Surrogate-model predictions

Q: What does surrogate HSE06 give for the Vac_Se–W_Se complex in 2H-tungsten(IV) selenide (P63/mmc)?
A: The pairing energy for W_Se^0 + Vac_Se^0 -> (W_Se-Vac_Se)^0 (positive if bound) is 0.12 eV.

Q: What does ML-HSE06 give for the Fe_i–Sn_Ga complex in GaAs (gallium monoarsenide)?
A: The pairing energy for Sn_Ga^+1 + Fe_i^+1 -> (Sn_Ga-Fe_i)^+2 (positive if bound) is -0.38 eV.

Q: What does ML-estimated HSE06 give for the Si_C–Sb_C complex in diamond (carbon)?
A: The pairing energy for Sb_C^+1 + Si_C^0 -> (Sb_C-Si_C)^+1 (positive if bound) is -2.56 eV.

Q: What does surrogate HSE06 give for I on O's site next to Te on O's site in beta-Ga2O3 (C2/m)?
A: The pairing energy for E_F at midgap (positive if bound) is 0.2 eV.

Q: What does ML-estimated HSE06 give for the Sr_Ga–O_N complex in GaN (gallium mononitride)?
A: The pairing energy for neutral defects (positive if bound) is 3.82 eV.

Task: estimate the surrogate HSE06 result for the La_Zr–Ag_Zr complex in monoclinic zirconium(IV) oxide (P21/c).
Answer: pairing energy for Ag_Zr^-1 + La_Zr^-1 -> (Ag_Zr-La_Zr)^-2 (positive if bound) 0.53 eV

Task: estimate the ML-estimated HSE06 result for the H_i–S_C complex in β-carborundum.
Answer: pairing energy for E_F at midgap (positive if bound) 0.19 eV

Q: What does ML-estimated HSE06 give for the W_i–O_S complex in 2H-tungsten(IV) sulfide (P63/mmc)?
A: The pairing energy for neutral defects (positive if bound) is 0.37 eV.

Q: What does ML-HSE06 give for the Zn_Si–As_Si complex in α-quartz silicon(IV) oxide (P3221)?
A: The pairing energy for neutral defects (positive if bound) is 4.25 eV.

Task: estimate the ML-HSE06 result for the Sn_Al–La_Al complex in sapphire (aluminum(III) oxide).
Answer: pairing energy for La_Al^0 + Sn_Al^+1 -> (La_Al-Sn_Al)^+1 (positive if bound) 0.23 eV

Q: What does surrogate HSE06 give for the S_P–In_Ga complex in GaP (gallium monophosphide)?
A: The pairing energy for neutral defects (positive if bound) is 0.1 eV.

Q: What does surrogate HSE06 give for the H_i–Ca_Ga complex in InGaZnO4 (indium gallium zinc oxide) (P2/m) (atomically ordered alloy)?
A: The pairing energy for Ca_Ga^-1 + H_i^+1 -> (Ca_Ga-H_i)^0 (positive if bound) is 0.74 eV.